Estimated by a model fitted to DFT

NbIr(101) (P4/mmm) with a Cu₃Au(100) (Pm-3m) overlayer
functional: ML-r2SCAN+rVV10
ideal work of separation (W_sep): 3.83 J/m^2

W(110)/NaTaO₃(001)
functional: ML-r2SCAN+rVV10
remark: this method failed a lab check: a work of adhesion's change between two substrates
separation work: 1.84 J/m^2

Pt₃Ge(101) (I4/mcm) with a Ti₄O₅(001) (I4/m) overlayer
functional: ML-r2SCAN+rVV10
ideal work of separation (W_sep): 2.74 J/m^2

GeO₂(10-11) (P3₁21) with a FePd(001) (P4/mmm) overlayer
functional: ML-r2SCAN+rVV10
remark: this method failed a lab check: work of separation
ideal work of separation (W_sep): 2.79 J/m^2